InCaI3 in Cmcm, one iodine and one calcium atom with their lattice sites swapped, charge: 0 | ML-r2SCAN | formation energy of a pair of neighbouring anti-site defects 3.41 eV
AuRhMn2 in P4/nmm, one gold and one manganese atom with their lattice sites swapped, charge: 0 | ML-r2SCAN | formation energy of a pair of neighbouring anti-site defects 0.53 eV